These calculated values have been blurred a little, so none is exact

crystal	symmetry	case	theory	remark	result
HfZrO4	Pc	W on Hf's site next to a vacancy of Hf, an ordered alloy	approximate HSE06	W_Hf–v_Hf(-5) may not be converged; W_Hf–v_Hf can rearrange into a lower defect; v_Hf can rearrange into a lower defect; a level of W_Hf–v_Hf may be missing	E$_{bind}$ for W$_{\mathrm{Hf}}$ (q = -1) + V$_{\mathrm{Hf}}$ (q = -4) -> (W$_{\mathrm{Hf}}$-V$_{\mathrm{Hf}}$) (q = -5) (positive means attraction) -0.37 eV
bixbyite In2O3	Ia-3	F on O's site next to a vacancy of O	approximate HSE06	-	transition level ε(3+/2+) measured down from the CBM 0.2 eV
θ-aluminium oxide	No. 12	migration of the Zn interstitial, net charge 0	approximate HSE06	-	migration energy along [0 1 0] 0.12 eV
diamond-cubic Ge	Fd-3m	Al on Ge's site next to N on Ge's site	approximate HSE06	-	transition level ε(0/2-) measured from the VBM 0.78 eV
quartz (silicon dioxide)	No. 154	complex of a substitutional Ge impurity at the Si site and a substitutional S impurity at the O site	approximate HSE06	Ge_Si–S_O(+3) may not be converged; the host may rearrange around Ge_Si–S_O(+3)	transition level ε(3+/1+) measured down from the CBM 7.34 eV
wurtzite gallium(III) nitride	No. 186	complex of a substitutional Sc impurity at the Ga site and the N self-interstitial	approximate HSE06	-	E$_{bind}$ for neutral pair from neutral constituents (positive means attraction) 0.91 eV
ferroelectric orthorhombic hafnium dioxide	-	complex of a substitutional Sc impurity at the Hf site and a substitutional Ti impurity at the Hf site	approximate HSE06	the host may rearrange around Sc_Hf–Ti_Hf(+1); the host may rearrange around Sc_Hf(+1)	E$_{bind}$ for Sc$_{\mathrm{Hf}}$ (q = +1) + Ti$_{\mathrm{Hf}}$ (q = 0) -> (Sc$_{\mathrm{Hf}}$-Ti$_{\mathrm{Hf}}$) (q = +1) (positive means attraction) -0.05 eV
MgO	Fm-3m	Al on Mg's site next to a vacancy of Mg	approximate HSE06	-	E$_{bind}$ for Al$_{\mathrm{Mg}}$ (q = +1) + V$_{\mathrm{Mg}}$ (q = -1) -> (Al$_{\mathrm{Mg}}$-V$_{\mathrm{Mg}}$) (q = 0) (positive means attraction) 0.51 eV
carbon	No. 227	complex of a substitutional Mg dopant and interstitial H	approximate HSE06	-	acceptor ionization energy (0/1-) 1.99 eV
zinc-blende GaAs	F-43m	Si on As's site next to a vacancy of As	approximate HSE06	v_As can rearrange into a lower defect	E$_{bind}$ for Si$_{\mathrm{As}}$ (q = -1) + V$_{\mathrm{As}}$ (q = +3) -> (Si$_{\mathrm{As}}$-V$_{\mathrm{As}}$) (q = +2) (positive means attraction) 1.36 eV
wurtzite AlN	P63mc	Ti on Al's site next to Y on Al's site	approximate HSE06	-	donor ionization energy (1+/0) 2.44 eV
4H-SiC	P63mc	B on Si's site next to interstitial O	approximate HSE06	B_Si–O_i(+1) can rearrange into a lower defect; B_Si–O_i can rearrange into a lower defect	transition level ε(1+/0) measured from the VBM 0.41 eV
monoclinic gallia	-	complex of a substitutional Zr impurity at the Ga site and a substitutional Zr impurity at the Ga site	approximate HSE06	-	E$_{bind}$ for E$_F$ = E$_v$ + E$_g$/2 (positive means attraction) -0.23 eV
zinc blende boron nitride	No. 216	migration of the Ga interstitial, singly positive	approximate HSE06	-	3D migration barrier 5.16 eV
monoclinic ZrO2	P21/c	C on O's site next to Sc on Zr's site	approximate HSE06	-	E$_{bind}$ for neutral pair from neutral constituents (positive means attraction) 2.88 eV
beta-Si3N4	P63/m	vacancy of N next to a vacancy of Si	approximate HSE06	v_Si can rearrange into a lower defect	E$_{bind}$ for E$_F$ = E$_v$ + E$_g$/2 (positive means attraction) 5.37 eV